Estimated by a model fitted to DFT

Q: What does ML-predicted HSE06 give for the Nb_Hf substitutional defect immediately neighbouring Ta on the Hf sublattice in baddeleyite-type HfO2 (remark: shallow levels aren't counted)?
A: The ε(+2/+1) measured down from the conduction band edge is 2.14 eV.